Machine-learning estimates, not calculations

formula & method & remark & separation work [J m-2] \\
\hline
P2₁ Te₂O₅(100) covered by F-43m CdTe(111)B & ML-r2SCAN+rVV10 & - & 1 \\
F-43m CdTe(110) covered by P6₃/mmc PtSn(10-10) & ML-r2SCAN+rVV10 & this method failed a lab check: work of separation & 0.7 \\
Fm-3m NdS(100) on Fm-3m Co2MnGa(110) & ML-r2SCAN+rVV10 & - & 1.9 \\
Ama2 Sr₂GeSe₄(100) covered by Pnma GdAlO₃(100) & ML-r2SCAN+rVV10 & - & 0.9 \\
Pn-3m SiC₂N₄(100) covered by Cmcm NbB(010) & ML-r2SCAN+rVV10 & this method failed a lab check: work of separation & 2.4 \\
P6₃/mmc Ru(10-11) covered by P4/mmm MnPd(110) & ML-r2SCAN+rVV10 & - & 4.1 \\
Fm-3m Co₂MnGa(110) covered by P2₁/c Pd₇Se₂(001) & ML-r2SCAN+rVV10 & - & 3 \\
I4/mmm Ca₄As₂O(101) covered by P3₁21 BeF₂(10-10) & ML-r2SCAN+rVV10 & - & 1.2 \\